## ZnSe0.875Te0.125/Al0.75Ga0.25As0.375P0.625 on GaAs(110)
ML-HSE06 + SOC results
remark: this method failed a lab check
conduction band step from ZnSe<sub>0.875</sub>Te<sub>0.125</sub> to Al<sub>0.75</sub>Ga<sub>0.25</sub>As<sub>0.375</sub>P<sub>0.625</sub>: 0.06 eV

## In0.375Ga0.625As/AlAs0.9375Sb0.0625 on InAs0.125P0.875(110)
ML-HSE06 + SOC results
remark: this method failed a lab check
conduction band step from In<sub>0.375</sub>Ga<sub>0.625</sub>As to AlAs<sub>0.9375</sub>Sb<sub>0.0625</sub>: 0.83 eV

## Zn0.125Cd0.6875Mg0.1875S/GaAs0.8125Sb0.1875 on InAs0.375P0.625(001)
ML-HSE06 + SOC results
remark: this method failed a lab check
conduction band step from Zn<sub>0.125</sub>Cd<sub>0.6875</sub>Mg<sub>0.1875</sub>S to GaAs<sub>0.8125</sub>Sb<sub>0.1875</sub>: -0.11 eV

## InSb/In<sub>x</sub>Al<sub>1−x</sub>As (x = 0.5625) heterojunction on In<sub>0.8125</sub>Ga<sub>0.1875</sub>P(001)
ML-HSE06 + SOC results
remark: this method failed a lab check
conduction band step from InSb to In<sub>0.5625</sub>Al<sub>0.4375</sub>As: 0.16 eV

## InP/Al<sub>x</sub>Ga<sub>1−x</sub>As (x = 0.875) heterojunction on AlP(001)
ML-HSE06 + SOC results
remark: this method failed a lab check
conduction band step from InP to Al<sub>0.875</sub>Ga<sub>0.125</sub>As: 0.15 eV

## Al<sub>x</sub>Ga<sub>1−x</sub>N (x = 0.5625)/Mg<sub>x</sub>Zn<sub>1−x</sub>O (x = 0.3125) heterojunction on GaN(0001)
ML-HSE06 + SOC results
remark: this method failed a lab check
conduction band step from Al<sub>0.5625</sub>Ga<sub>0.4375</sub>N to Mg<sub>0.3125</sub>Zn<sub>0.6875</sub>O: -0.64 eV

## Mg0.3125Zn0.6875O/Mg0.375Zn0.625O on In0.25Ga0.75N(0001)
ML-HSE06 + SOC results
remark: this method failed a lab check
conduction band step from Mg<sub>0.3125</sub>Zn<sub>0.6875</sub>O to Mg<sub>0.375</sub>Zn<sub>0.625</sub>O: 0.08 eV

## In0.25Ga0.75As/In0.1875Al0.5Ga0.3125As0.25Sb0.75 on GaAs0.5Sb0.5(001)
ML-HSE06 + SOC results
remark: this method failed a lab check
conduction band step from In<sub>0.25</sub>Ga<sub>0.75</sub>As to In<sub>0.1875</sub>Al<sub>0.5</sub>Ga<sub>0.3125</sub>As<sub>0.25</sub>Sb<sub>0.75</sub>: 0.89 eV

## GaAs/In<sub>0.3125</sub>Ga<sub>0.6875</sub>As<sub>0.5</sub>P<sub>0.5</sub> heterojunction on In<sub>0.625</sub>Ga<sub>0.375</sub>As(001)
ML-HSE06 + SOC results
remark: this method failed a lab check
conduction band step from GaAs to In<sub>0.3125</sub>Ga<sub>0.6875</sub>As<sub>0.5</sub>P<sub>0.5</sub>: 0.09 eV

## GaAs0.375Sb0.625/In0.625Ga0.375As0.5Sb0.5 on GaSb(001)
ML-HSE06 + SOC results
remark: this method failed a lab check
conduction band step from GaAs<sub>0.375</sub>Sb<sub>0.625</sub> to In<sub>0.625</sub>Ga<sub>0.375</sub>As<sub>0.5</sub>Sb<sub>0.5</sub>: -0.17 eV

## Si<sub>1−x</sub>Ge<sub>x</sub> (x = 0.5625)/Si<sub>1−x</sub>Ge<sub>x</sub> (x = 0.1875) heterojunction on Si<sub>0.75</sub>Ge<sub>0.25</sub>(001)
ML-HSE06 + SOC results
remark: this method failed a lab check
conduction band step from Si<sub>0.4375</sub>Ge<sub>0.5625</sub> to Si<sub>0.8125</sub>Ge<sub>0.1875</sub>: -0.20 eV

## Al<sub>0.75</sub>Ga<sub>0.25</sub>As<sub>0.6875</sub>Sb<sub>0.3125</sub>/MgS<sub>1−x</sub>Se<sub>x</sub> (x = 0.1875) heterojunction on In<sub>0.625</sub>Ga<sub>0.375</sub>P(001)
ML-HSE06 + SOC results
remark: this method failed a lab check
conduction band step from Al<sub>0.75</sub>Ga<sub>0.25</sub>As<sub>0.6875</sub>Sb<sub>0.3125</sub> to MgS<sub>0.8125</sub>Se<sub>0.1875</sub>: 0.04 eV

## Al0.9375Ga0.0625As0.875Sb0.125/In0.5Al0.5As0.5625P0.4375 on GaAs(001)
ML-HSE06 + SOC results
remark: this method failed a lab check
conduction band step from Al<sub>0.9375</sub>Ga<sub>0.0625</sub>As<sub>0.875</sub>Sb<sub>0.125</sub> to In<sub>0.5</sub>Al<sub>0.5</sub>As<sub>0.5625</sub>P<sub>0.4375</sub>: 0.12 eV

## In<sub>x</sub>Ga<sub>1−x</sub>As (x = 0.8125)/In<sub>0.0625</sub>Al<sub>0.9375</sub>As<sub>0.25</sub>Sb<sub>0.75</sub> heterojunction on In<sub>0.125</sub>Al<sub>0.875</sub>Sb(001)
ML-HSE06 + SOC results
remark: this method failed a lab check
conduction band step from In<sub>0.8125</sub>Ga<sub>0.1875</sub>As to In<sub>0.0625</sub>Al<sub>0.9375</sub>As<sub>0.25</sub>Sb<sub>0.75</sub>: 1.27 eV

## Si<sub>1−x</sub>Ge<sub>x</sub> (x = 0.59375)/Si<sub>1−x</sub>Ge<sub>x</sub> (x = 0.6875) heterojunction on Si<sub>0.96875</sub>Sn<sub>0.03125</sub>(001)
ML-HSE06 + SOC results
remark: this method failed a lab check
conduction band step from Si<sub>0.40625</sub>Ge<sub>0.59375</sub> to Si<sub>0.3125</sub>Ge<sub>0.6875</sub>: 0.03 eV

## In<sub>x</sub>Ga<sub>1−x</sub>P (x = 0.8125)/GaAs<sub>1−x</sub>Sb<sub>x</sub> (x = 0.6875) heterojunction on InP(001)
ML-HSE06 + SOC results
remark: this method failed a lab check
conduction band step from In<sub>0.8125</sub>Ga<sub>0.1875</sub>P to GaAs<sub>0.3125</sub>Sb<sub>0.6875</sub>: 0.23 eV

## In0.3125Al0.6875As/Si0.1875Ge0.8125 on Ge(110)
ML-HSE06 + SOC results
remark: this method failed a lab check
conduction band step from In<sub>0.3125</sub>Al<sub>0.6875</sub>As to Si<sub>0.1875</sub>Ge<sub>0.8125</sub>: -0.09 eV

## ZnS0.875Se0.125/Al0.5Ga0.5As on GaAs(001)
ML-HSE06 + SOC results
remark: this method failed a lab check
conduction band step from ZnS<sub>0.875</sub>Se<sub>0.125</sub> to Al<sub>0.5</sub>Ga<sub>0.5</sub>As: 0.34 eV

## In0.1875Al0.8125Sb/Al0.1875Ga0.8125Sb on GaSb(001)
ML-HSE06 + SOC results
remark: this method failed a lab check
conduction band step from In<sub>0.1875</sub>Al<sub>0.8125</sub>Sb to Al<sub>0.1875</sub>Ga<sub>0.8125</sub>Sb: -0.29 eV

## CdS/In<sub>0.75</sub>Ga<sub>0.25</sub>As<sub>0.3125</sub>P<sub>0.6875</sub> heterojunction on GaAs<sub>0.6875</sub>Sb<sub>0.3125</sub>(001)
ML-HSE06 + SOC results
remark: this method failed a lab check
conduction band step from CdS to In<sub>0.75</sub>Ga<sub>0.25</sub>As<sub>0.3125</sub>P<sub>0.6875</sub>: 0.21 eV

## InP<sub>1−x</sub>Sb<sub>x</sub> (x = 0.0625)/In<sub>0.875</sub>Ga<sub>0.125</sub>As<sub>0.3125</sub>P<sub>0.6875</sub> heterojunction on GaSb(001)
ML-HSE06 + SOC results
remark: this method failed a lab check
conduction band step from InP<sub>0.9375</sub>Sb<sub>0.0625</sub> to In<sub>0.875</sub>Ga<sub>0.125</sub>As<sub>0.3125</sub>P<sub>0.6875</sub>: -0.08 eV

## Zn<sub>x</sub>Cd<sub>1−x</sub>Se (x = 0.1875)/In<sub>0.0625</sub>Al<sub>0.5625</sub>Ga<sub>0.375</sub>Sb heterojunction on InP(001)
ML-HSE06 + SOC results
remark: this method failed a lab check
conduction band step from Zn<sub>0.1875</sub>Cd<sub>0.8125</sub>Se to In<sub>0.0625</sub>Al<sub>0.5625</sub>Ga<sub>0.375</sub>Sb: 0.95 eV

## GaAs/GaP on GaAs(001)
ML-HSE06 + SOC results
remark: this method failed a lab check
conduction band step from GaAs to GaP: 0.02 eV

## In<sub>0.25</sub>Al<sub>0.1875</sub>Ga<sub>0.5625</sub>As/In<sub>x</sub>Al<sub>1−x</sub>P (x = 0.75) heterojunction on GaAs(001)
ML-HSE06 + SOC results
remark: this method failed a lab check
conduction band step from In<sub>0.25</sub>Al<sub>0.1875</sub>Ga<sub>0.5625</sub>As to In<sub>0.75</sub>Al<sub>0.25</sub>P: 0.23 eV

## InAs0.9375Sb0.0625/In0.3125Ga0.6875Sb on GaSb(001)
ML-HSE06 + SOC results
remark: this method failed a lab check
conduction band step from InAs<sub>0.9375</sub>Sb<sub>0.0625</sub> to In<sub>0.3125</sub>Ga<sub>0.6875</sub>Sb: 0.79 eV

## CdS/In<sub>0.8125</sub>Al<sub>0.1875</sub>As<sub>0.3125</sub>P<sub>0.6875</sub> heterojunction on GaAs(001)
ML-HSE06 + SOC results
remark: this method failed a lab check
conduction band step from CdS to In<sub>0.8125</sub>Al<sub>0.1875</sub>As<sub>0.3125</sub>P<sub>0.6875</sub>: 0.54 eV

## Hg<sub>x</sub>Mg<sub>1−x</sub>Se (x = 0.3125)/Al<sub>0.4375</sub>Ga<sub>0.5625</sub>As<sub>0.3125</sub>Sb<sub>0.6875</sub> heterojunction on ZnTe(001)
ML-HSE06 + SOC results
remark: this method failed a lab check
conduction band step from Hg<sub>0.3125</sub>Mg<sub>0.6875</sub>Se to Al<sub>0.4375</sub>Ga<sub>0.5625</sub>As<sub>0.3125</sub>Sb<sub>0.6875</sub>: 0.63 eV

## Al<sub>0.125</sub>Ga<sub>0.875</sub>As<sub>0.875</sub>P<sub>0.125</sub>/Al<sub>x</sub>Ga<sub>1−x</sub>Sb (x = 0.125) heterojunction on GaSb(001)
ML-HSE06 + SOC results
remark: this method failed a lab check
conduction band step from Al<sub>0.125</sub>Ga<sub>0.875</sub>As<sub>0.875</sub>P<sub>0.125</sub> to Al<sub>0.125</sub>Ga<sub>0.875</sub>Sb: 0.71 eV

## In<sub>0.3125</sub>Al<sub>0.3125</sub>Ga<sub>0.375</sub>As<sub>0.75</sub>Sb<sub>0.25</sub>/In<sub>0.3125</sub>Al<sub>0.5</sub>Ga<sub>0.1875</sub>As heterojunction on GaSb(001)
ML-HSE06 + SOC results
remark: this method failed a lab check
conduction band step from In<sub>0.3125</sub>Al<sub>0.3125</sub>Ga<sub>0.375</sub>As<sub>0.75</sub>Sb<sub>0.25</sub> to In<sub>0.3125</sub>Al<sub>0.5</sub>Ga<sub>0.1875</sub>As: 0.11 eV

## InP/In0.8125Ga0.1875As0.0625P0.9375 on AlAs0.9375P0.0625(001)
ML-HSE06 + SOC results
remark: this method failed a lab check
conduction band step from InP to In<sub>0.8125</sub>Ga<sub>0.1875</sub>As<sub>0.0625</sub>P<sub>0.9375</sub>: 0.04 eV

## Si<sub>1−x</sub>Ge<sub>x</sub> (x = 0.5)/Al<sub>0.3125</sub>Ga<sub>0.6875</sub>As<sub>0.4375</sub>P<sub>0.5625</sub> heterojunction on Ge(110)
ML-HSE06 + SOC results
remark: this method failed a lab check
conduction band step from Si<sub>0.5</sub>Ge<sub>0.5</sub> to Al<sub>0.3125</sub>Ga<sub>0.6875</sub>As<sub>0.4375</sub>P<sub>0.5625</sub>: 0.35 eV

## Cd0.75Mg0.25Te/InSb on CdTe(001)
ML-HSE06 + SOC results
remark: this method failed a lab check
conduction band step from Cd<sub>0.75</sub>Mg<sub>0.25</sub>Te to InSb: -0.66 eV